Surrogate-model predictions for materials that may not exist (not first-principles results):

orthorhombic CaB2C2 (Cmce, No. 64), interstitial Ca, at the chemical potential limit most favorable to the defect by ML-r²SCAN with HSE06 band edges (remark: further charges may be stable) → formation energy for E_F in the middle of the band gap 1.97 eV
PdTe2/monolayer ZrS3 by ML-r²SCAN+rVV10 → energy per unit area to separate the interface into unrelaxed slabs 0.29 J/m²